Machine-learning estimates, not calculations

Q: What does estimated r2SCAN give for the +2 state of Ag interstitial in ZrO2 (P42/nmc) (tetragonal)?
A: The migration enthalpy is 1.91 eV.